Neural-network predictions (not simulated directly)

Formula; Space group; Method; Remark; Result
Ra₃Sn₂As₆ (112̄6); No. 167; ML-r2SCAN; -; surface energy per unit area 0.44 J/m²
TiSi (210) deposited on rhombohedral Al₂O₃ (011̄2), fit 4; -; ML-r²SCAN+rVV10 with HSE06 band edges; this method failed a lab check; electron barrier height 3.67 eV
SrAg₅ (112̄1) deposited on RuO₂ (100); -; ML-r²SCAN+rVV10; this method failed a lab check; work of separation 1.89 J/m²
P21/c BaO2H2(10-1) on Pnnm CaBr2(110); -; ML-r²SCAN+rVV10; this method failed a lab check; work of separation 0.54 J/m²